Sn₂MgO₅ [Cmcm], Al-on-Sn substitution
functional: ML-r2SCAN with HSE06 band edges
remark: further charges may be stable
(−/0) thermodynamic transition level above the valence band edge: 1.6 eV

ZnSnP₂(110)/Cu₂WS₄(001) junction
functional: ML-r2SCAN+rVV10 with HSE06 band edges
valence band discontinuity ΔE_v (positive if higher in the film): 1.1 eV

In₂Ta₂Sc₂N₅ [P3̄m1]
functional: ML-r2SCAN
ΔE_f: -1.3 eV per atom

ordered Cd₀.₂₅Zn₀.₇₅S(114) surface [P4̄m2], from the bulk band edges
functional: ML-r2SCAN+rVV10
valence band maximum below the vacuum level: 6.2 eV

Ga₅CuS₈ [C2]
functional: ML-r2SCAN+rVV10
ΔE_f: -0.8 eV per atom

Al₇Pt₄Ho₃(001) surface [C2/m]
functional: ML-RPBE
RPBE ΔE_ads(*N): -1.4 eV

Cs5AgAs2 [R-3m]
functional: ML-r2SCAN+rVV10
mean κ_lat at room temperature with no phonon–isotope scattering (r2SCAN phonon BTE): 0.4 W m-1 K-1

bilayer AuNiSe₄
functional: ML-r2SCAN+rVV10
remark: this method failed a lab check
work of separation W_sep: 0.50 J/m2

Al0.5625Ga0.4375N/In0.1875Al0.0625Ga0.75N on GaN(10−10)
functional: ML-HSE06 + SOC
remark: this method failed a lab check
valence band discontinuity ΔE_v (positive if higher in the first layer): -0.5 eV

crystalline ZrC in contact with amorphous SiO₂
functional: ML-r2SCAN
remark: a learned potential made the glass; this method failed a lab check
Φ_m,eff: 4.1 eV

SrLaAlSiN4 [I-4]
functional: ML-HSE06
estimated bandgap energy: 3.8 eV

GaNb₄C₃ [P6₃/mmc]
functional: ML-r2SCAN
room-temperature resistivity: 37 μΩ-cm

BaAl2Ge2O8 [P21/c], Al on Ge's site
functional: ML-r2SCAN with HSE06 band edges
remark: further charges may be stable
(−/0) thermodynamic transition level above the valence band edge: 2.1 eV

MgFeRhAl [P4/nmm]
functional: ML-r2SCAN
modulus of rigidity (G): 64 GPa

a-Ge₃₄S₄Sb₁₅Te₄₇
functional: ML-r2SCAN+rVV10
remark: a learned potential made the glass
per-atom formation energy: 0.0 eV per atom

AlB₂(101̄2) covered by ZrSiSe(001)
functional: ML-r2SCAN+rVV10
remark: this method failed a lab check
W_sep: 0.7 J/m2

Y₂Te₃ (yttrium(III) telluride) [R3̄m], Y vacancy migration, ion charge: 3, path: the easiest
functional: ML-HSE06 on a learned potential's paths
migration energy: 1.3 eV

a-Zn₀.₇₅In₀.₂₅O₁.₁₂₅
functional: ML-r2SCAN
remark: a learned potential made the glass
dielectric constant κ (static): 13

Pm-3m Ca3PN(110) on I-4 Cu2ZnSnS4(100)
functional: ML-r2SCAN+rVV10 with HSE06 band edges
valence band discontinuity ΔE_v (positive if higher in the film): 0.6 eV

amorphous Ta56Al34Ti6Sb4 oxide
functional: ML-HSE06
remark: a learned potential made the glass
estimated band gap E_g including band-tail states: 4.6 eV

Li16MgZn3Cd4S16 [P-1], at 300 K
functional: ML-r2SCAN
phonon thermal conductivity of the isotopically pure crystal: 2.1 W m-1 K-1

GaZn₂CuNi₂ [Pbcm]
functional: ML-r2SCAN
modulus of rigidity (G): 52 GPa

Li₂O(111)/perovskite CaSnO₃(010) junction
functional: ML-r2SCAN+rVV10 with HSE06 band edges
valence band discontinuity ΔE_v (positive if higher in the film): 0.4 eV

a-B₄₀Fe₄₈Nb₁₂
functional: ML-r2SCAN
remark: a learned potential made the glass
mass density: 7.1 g cm⁻³

amorphous As11S89
functional: an ML model of a learned potential
mass density: 2.2 g cm⁻³

PbHfO₃ (lead hafnate) [R3̄c], (112̄0) slab
functional: ML-r2SCAN
surface energy γ: 1.1 J/m2

Al₂Pd₅Y(112) surface [I4/mmm]
functional: ML-r2SCAN
surface energy γ: 1.6 J/m2

AgMgEr [P6̄2m]
functional: ML-r2SCAN
remark: 4f levels left out
estimated bandgap energy: 0.0 eV

Al₂MgC₂ [P3̄m1], Be-on-Al substitution
functional: ML-HSE06
remark: further charges may be stable
(−/0) thermodynamic transition level above the valence band edge: 0.0 eV

film of Cu(001) on Sr-ended orthorhombic perovskite-structured SrZrO₃(101)
functional: ML-r2SCAN+rVV10 with HSE06 band edges
n-type SBH: 1.8 eV

ordered LiTa₀.₇₅Nb₀.₂₅O₃ [R3], Liᵢ diffusion, ion charge: 1, path: the easiest
functional: ML-HSE06 on a learned potential's paths
migration energy: 0.7 eV

Ag₂Ni₂Hf(151) surface [Cmmm]
functional: ML-PBEsol
E_vac − E_F: 4.4 eV